Estimated by a model fitted to DFT

formula	functional	remark	work of separation [J m-2]
P-6m2 TaN(11-20) on Pm-3m LaMg(110)	ML-estimated r²SCAN+rVV10	-	2.88
full-Heusler Co$_2$FeGa(100) deposited on trigonal lanthanum oxysulfide (01-11)	ML-estimated r²SCAN+rVV10	this method failed a lab check: work of separation	1.52
orthorhombic zirconium digermanide (021) deposited on monoclinic alumina(100)	ML-estimated r²SCAN+rVV10	this method failed a lab check: work of separation	0.34
Pd(111) on LaOCl(001) (matlockite structure)	ML-estimated r²SCAN+rVV10	this method failed a lab check: a work of adhesion's change between two substrates	0.72
cubic boron arsenide (110) deposited on trirutile magnesium antimonate (001)	ML-estimated r²SCAN+rVV10	-	2.71
tetragonal Mn$_2$Au(001) deposited on orthorhombic Pd$_3$Te$_2$(110)	ML-estimated r²SCAN+rVV10	-	2.77
inverse perovskite Ti$_3$InN(100) deposited on wurtz-stannite AgCd$_2$GaS$_4$(100)	ML-estimated r²SCAN+rVV10	this method failed a lab check: work of separation	2.01
titanium dioxide (101) (I4$_1$/amd) deposited on cubic ruthenium ditelluride (110)	ML-estimated r²SCAN+rVV10	-	0.31
cubic hafnium oxide (110) deposited on cubic MgRh$_2$O$_4$(110)	ML-estimated r²SCAN+rVV10	-	2.44
β-Mn-type Mo$_3$Al$_2$C(100) deposited on rhombohedral PdCoO$_2$(01-15)	ML-estimated r²SCAN+rVV10	-	4.03
Fm-3m LaTe(100) on Pnma Ca3SiO(001)	ML-estimated r²SCAN+rVV10	this method failed a lab check: work of separation	0.63
cubic yttrium dihydride (111) deposited on cubic aluminum phosphide (110)	ML-estimated r²SCAN+rVV10	this method failed a lab check: work of separation	1.23
lanthanum indate (001) (orthorhombic perovskite structure)–lead(111) interface	ML-estimated r²SCAN+rVV10	this method failed a lab check: a work of adhesion's change between two substrates	0.73
cubic scandium arsenide (100) deposited on orthorhombic platinum monogermanide (001)	ML-estimated r²SCAN+rVV10	-	1.23
cubic PdCu$_3$(100) deposited on cubic vanadium nitride (100)	ML-estimated r²SCAN+rVV10	-	1.99
cubic SrTl(110) deposited on cubic HfRu(110)	ML-estimated r²SCAN+rVV10	-	2.24